A fitted model's guesses for known or invented materials (not first-principles results)

ML-HSE06 predicts that nitrogen at the oxygen position (NO) in Cd2Na14O9 (P-3) (remark: further charges may be stable) has a transition level above valence band (0/-1) of 2.58 eV.
ML-r²SCAN predicts that Bi6InSe5 (C2/m) has an estimated band gap of 0.00 eV.
ML-r²SCAN+rVV10 predicts that a-La40Ti32Se6S22 (remark: a learned potential made the glass) has a density of 5.55 g/cm³.
ML-r²SCAN+rVV10 predicts that I4/mmm TiH2(101) on P63mc CdS(10-10), fit 2 (remark: this method failed a lab check) has a work of separation of 0.85 J/m².
ML-r²SCAN gives Ca2In2SSn2 (P-62c) a bulk modulus of 44.3 GPa.
ML-r²SCAN gives Al2Ba6C9Mo8N6 (I4/mmm) a shear modulus of 64 GPa.
ML-r²SCAN+rVV10 gives the (102) surface of CsSn2Cl5 (I4/mcm) a surface energy of 0.23 J/m2.
ML-r²SCAN+rVV10 predicts that Fe(110) on Sr2TiO4(001) (K2NiF4 structure) (remark: this method failed a lab check) has a work of separation of 1.24 J/m².
ML-r²SCAN+rVV10 predicts that amorphous 57.5Lu2O3·34.6SiO2·7.9ZrO2 (remark: a learned potential made the glass) has a formation energy of -3.57 eV/atom.
ML-r²SCAN gives the Ni host with Mo solute at T = 450 K a free energy of segregation to grain boundaries of -0.28 eV.
ML-r²SCAN+rVV10 with HSE06 band edges gives a Ru(0001)/LaOCl(001) stack an electron barrier of 1.78 eV.
ML-r²SCAN gives AgRb2S4Ta (Fddd) an electronic permittivity of 3.79.
ML-r²SCAN gives a (100)-oriented BaCsO4Ta surface (P4/nmm) an ionization energy of 3.60 eV.
ML-r²SCAN+rVV10 gives a-Hf0.72La0.28O1.196N0.442 (remark: a learned potential made the glass) a Young's modulus of 125 GPa.
ML-r²SCAN gives In2KSe4Tl (I422) a mean electron mass of 0.48 m_e.
ML-HSE06 + spin-orbit coupling gives the GaAs/In0.125Al0.875P0.6875Sb0.3125 interface, strained to InP (001) (remark: this method failed a lab check) a hole barrier from the first layer into the second of 0.31 eV.
ML-r²SCAN and HSE06 predicts that KNa3Cu2P2 (Pm) has an electronic permittivity of 6.79.
ML-r²SCAN+U+rVV10 predicts that Br2Fe2I6Sr (P-3) has a mean electron mass of 10.7 m_e.
ML-r²SCAN+rVV10 predicts that a (110)-oriented Mg2S3Zn surface (Cc) (from the bulk band edges) has an ionization energy of 6.68 eV.
ML-r²SCAN predicts that the a-SiO2/holmium oxide/a-HfO2 heterostructure with an interlayer cation sheet density of 10.9×10¹⁴ cm⁻² (remark: a learned potential made the glass; this method failed a lab check; the HfO2 is largely crystalline) has a threshold shift of -0.340 V.
ML-r²SCAN+rVV10 predicts that two-layer SeO3 (remark: this method failed a lab check) has a work of separation of 0.298 J/m².
ML-r²SCAN+rVV10 gives a Ni(111)/Ti-terminated Ti2GaC(0001) stack (remark: this method failed a lab check) a work of separation of 5.36 J/m².
ML-r²SCAN with HSE06 band edges gives the hydrogen interstitial (H_i) in CuMgP (Pnma) (remark: further charges may be stable) a transition level above valence band (+1/0) of 0.40 eV.
ML-r²SCAN+rVV10 with HSE06 band edges gives a carbon vacancy defect (VC) in C14H11ClO2 (P-1) (remark: further charges may be stable) a transition level above valence band (+1/0) of 0.08 eV.